Machine-learning estimates, not calculations

When arsenic replacing silicon adjacent to niobium replacing silicon in alpha-quartz SiO$_2$ in P3$_2$21 is calculated with estimated hybrid DFT (HSE06) (remark: shallow levels aren't counted), the (-/2-) defect level above the top of the valence band is 6.94 eV.

When Ta migration by the interstitial mechanism in Ge in Fd-3m (diamond-cubic, charge +1) is calculated with ML-predicted DFT (r2SCAN), the migration barrier is 1.58 eV.

When copper replacing indium adjacent to zirconium replacing indium in c-In$_2$O$_3$ is calculated with surrogate hybrid DFT (HSE06) (remark: shallow levels aren't counted), the (+/0) defect level above the top of the valence band is 0.9 eV.

When beryllium replacing silicon adjacent to a silicon monovacancy in zinc-blende Si$_{0.5}$Ge$_{0.5}$ in F$\bar{4}$3m (alloy with ordered site occupancy) is calculated with ML-estimated hybrid DFT (HSE06), the pairing energy (neutral pair from neutral constituents, energy cost of separating the pair) is 1.04 eV.

We ran ML-predicted hybrid DFT (HSE06) on Y on Ga's site next to a vacancy of Ga in zinc-blende GaP in F-43m and found that its pairing energy ((Y$_\text{Ga}$-V$_\text{Ga}$)$^{×}$ from Y$_\text{Ga}^{×}$ + V$_\text{Ga}^{×}$, energy cost of separating the pair) is 0.43 eV.

We ran ML-predicted DFT (r2SCAN) on V$_\text{C}$-mediated Sn$_\text{C}$ diffusion in 4H-SiC (2- charge state) and found that its migration barrier is 4.39 eV.

We ran ML-estimated DFT (r2SCAN) on Au$_\text{i}$ migration in zircon-type HfSiO$_4$ (2+ charge state) and found that its migration barrier is 0.52 eV.

When Ba on Hf's site next to La on Hf's site in monoclinic HfO2 in P21/c is calculated with estimated hybrid DFT (HSE06), the pairing energy ((Ba$_\text{Hf}$-La$_\text{Hf}$)$^{×}$ from Ba$_\text{Hf}^{×}$ + La$_\text{Hf}^{×}$, energy cost of separating the pair) is 0.7 eV.

When Mo$_\text{i}$ migration in monoclinic ZrO$_2$ (6+ charge state) is calculated with estimated hybrid DFT (HSE06), the migration barrier is 2.19 eV.

We ran ML-predicted hybrid DFT (HSE06) on an interstitial chromium atom adjacent to an interstitial chromium atom in cubic diamond (C) (remark: shallow levels aren't counted) and found that its (2+/+) defect level above the top of the valence band is 2.26 eV.

We ran ML-estimated hybrid DFT (HSE06) on zinc replacing boron adjacent to an interstitial copper atom in cubic BAs in F$\bar{4}$3m and found that its pairing energy ((Zn$_\text{B}$-Cu$_\text{i}$)$^{×}$ from Zn$_\text{B}$′ + Cu$_\text{i}^{•}$, energy cost of separating the pair) is 0.86 eV.

When beryllium replacing molybdenum adjacent to carbon replacing sulfur in molybdenite (MoS$_2$) in P6$_3$/mmc is calculated with estimated hybrid DFT (HSE06), the pairing energy ((Be$_\text{Mo}$-C$_\text{S}$)′ from Be$_\text{Mo}$′ + C$_\text{S}^{×}$, energy cost of separating the pair) is 0.93 eV.

We ran ML-predicted hybrid DFT (HSE06) on niobium replacing silicon adjacent to yttrium replacing silicon in beta-Si$_3$N$_4$ in P6$_3$/m (remark: shallow levels aren't counted) and found that its (+/0) defect level below the bottom of the conduction band is 5.36 eV.

We ran ML-estimated hybrid DFT (HSE06) on Br on Se's site next to Li on Zn's site in zinc-blende ZnSe in F-43m and found that its pairing energy (Fermi level in the middle of the gap, energy cost of separating the pair) is 0.72 eV.

When Fe$_\text{i}$ migration in orthorhombic YF$_3$ (2+ charge state) is calculated with ML-estimated DFT (r2SCAN), the migration barrier is 1.52 eV.

When chlorine replacing nitrogen adjacent to sulfur replacing nitrogen in hexagonal GaN is calculated with estimated hybrid DFT (HSE06), the pairing energy ((Cl$_\text{N}$-S$_\text{N}$)$^{•}$ from Cl$_\text{N}^{×}$ + S$_\text{N}^{•}$, energy cost of separating the pair) is 0 eV.

When interstitial Ga next to interstitial Mn in beta-Ga2O3 in C2/m is calculated with ML-hybrid DFT (HSE06), the pairing energy ((Ga$_\text{i}$-Mn$_\text{i}$)$^{••••}$ from Ga$_\text{i}^{•••}$ + Mn$_\text{i}^{•}$, energy cost of separating the pair) is -0.68 eV.

When calcium replacing cerium adjacent to an interstitial hydrogen atom in ceria (CeO$_2$) is calculated with estimated hybrid DFT (HSE06) (remark: shallow levels aren't counted), the (+/-) defect level above the top of the valence band is 0.86 eV.

When nitrogen replacing oxygen adjacent to an oxygen self-interstitial in ordered Hf$_{0.5}$Zr$_{0.5}$O$_2$ in Pc (alloy with ordered site occupancy) is calculated with surrogate hybrid DFT (HSE06), the pairing energy ((N$_\text{O}$-O$_\text{i}$)$^{•••}$ from N$_\text{O}^{•••}$ + O$_\text{i}^{×}$, energy cost of separating the pair) is 2.44 eV.

When Re$_\text{i}$ migration in hexagonal BN (3+ charge state) is calculated with ML-hybrid DFT (HSE06), the migration barrier is 0.98 eV.

We ran surrogate hybrid DFT (HSE06) on fluorine replacing oxygen adjacent to an interstitial beryllium atom in zincite (ZnO) and found that its pairing energy (neutral pair from neutral constituents, energy cost of separating the pair) is -0.48 eV.

We ran ML-estimated DFT (r2SCAN) on Ni$_\text{i}$ migration in bixbyite Y$_2$O$_3$ (1+ charge state) and found that its migration barrier is 0.87 eV.

We ran surrogate hybrid DFT (HSE06) on titanium replacing gallium adjacent to an indium monovacancy in CuAu-type In$_{0.5}$Ga$_{0.5}$As (alloy with ordered site occupancy) and found that its pairing energy (Fermi level at the conduction band minimum, energy cost of separating the pair) is 0.78 eV.

We ran estimated hybrid DFT (HSE06) on C on La's site next to Ga on La's site in hexagonal La2O3 in P-3m1 and found that its pairing energy ((C$_\text{La}$-Ga$_\text{La}$)′′′′′ from C$_\text{La}$′′′′′ + Ga$_\text{La}^{×}$, energy cost of separating the pair) is 0.66 eV.